Values estimated by a neural network (not simulated directly):

Ag2TiMo3O12 in C2/m, #12 | ML-hybrid DFT (HSE06) | estimated E_gap 3.0 eV
RbAgIrF6 in P312, #149 | ML-hybrid DFT (HSE06) | estimated E_gap 1.9 eV
HfCa2O7 in Pa-3, #205 | ML-hybrid DFT (HSE06) | estimated E_gap 5.6 eV
Rb2Sc2Sb2Te in I4/mmm, #139 | ML-hybrid DFT (HSE06) | estimated E_gap 0.0 eV
Ta2Si2O8(SeO4) in P4/n, #85 | ML-hybrid DFT (HSE06) | estimated E_gap 5.2 eV
K3BiS3 in P2_13, #198 | ML-hybrid DFT (HSE06) | estimated E_gap 3.4 eV
Bi2Pd2O7 in Fd-3m, #227 | ML-hybrid DFT (HSE06) | estimated E_gap 1.5 eV
In24TaV7O56 in Fmm2, #42 | ML-hybrid DFT (HSE06) | estimated E_gap 2.9 eV
V2O in P4_2/mnm, #136 | ML-hybrid DFT (HSE06) | estimated E_gap 0.0 eV
SiCoBi in F-43m, #216 | ML-hybrid DFT (HSE06) | estimated E_gap 0.0 eV
K2TiSi6O15 in Pmmn, #59 | ML-hybrid DFT (HSE06) | estimated E_gap 5.8 eV
V8Si3O16 in P-4m2, #115 | ML-hybrid DFT (HSE06) | estimated E_gap 1.3 eV
CoNiN in Pnma, #62 | ML-hybrid DFT (HSE06) | estimated E_gap 0.0 eV
Ba2Nd2Ge2O in I4/mmm, #139 | ML-hybrid DFT (HSE06) (remark: 4f levels left out) | estimated E_gap 0.0 eV
SrHf6CdPb5O19 in C2/c | ML-hybrid DFT (HSE06) | estimated E_gap 3.8 eV
Pb4AtBr7 in P3m1, #156 | ML-hybrid DFT (HSE06) | estimated E_gap 2.8 eV
BaSrSi3O8 in P3c1, #158 | ML-hybrid DFT (HSE06) | estimated E_gap 6.3 eV
KAlTe2 in Pmn2_1, #31 | ML-hybrid DFT (HSE06) | estimated E_gap 1.5 eV
Ra2CoWO6 in C2/m, #12 | ML-hybrid DFT (HSE06) | estimated E_gap 3.5 eV
CsAsBr4 in C2/m, #12 | ML-G0W0 with spin-orbit coupling | estimated E_gap 4.0 eV
Sr3SnSb2O9 in P-3m1 | ML-hybrid DFT (HSE06) | estimated E_gap 0.0 eV
NbVO5 in Imma, #74 | ML-hybrid DFT (HSE06) | estimated E_gap 3.0 eV
Nb2AlO4 in Fd-3m, #227 | ML-hybrid DFT (HSE06) | estimated E_gap 0.2 eV
Hf3Si2Sn3Bi4Se18 in P-31c, #163 | ML-hybrid DFT (HSE06) | estimated E_gap 1.2 eV
LiNb3Br8 in Cmce, #64 | ML-DD-r²SCANH with spin-orbit coupling | estimated E_gap 1.8 eV
Na2TaVP4S12 in P2_1/m, #11 | ML-hybrid DFT (HSE06) | estimated E_gap 1.8 eV
C9H13N5O5 in P2_1, #4 | ML-hybrid DFT (HSE06) | estimated E_gap 4.4 eV
RaLa2ZnTe5 in P1, #1 | ML-hybrid DFT (HSE06) | estimated E_gap 1.4 eV
YIrZn in Ima2, #46 | ML-hybrid DFT (HSE06) | estimated E_gap 0.0 eV
LiY3FeNiTe7 in P-3m1 | ML-HSE06 with spin-orbit coupling | estimated E_gap 0.7 eV
Li2AgP in Cmcm | ML-G0W0 with spin-orbit coupling | estimated E_gap 1.0 eV
DyAgTe2 in P-42_1m, #113 | ML-hybrid DFT (HSE06) (remark: 4f levels left out) | estimated E_gap 1.4 eV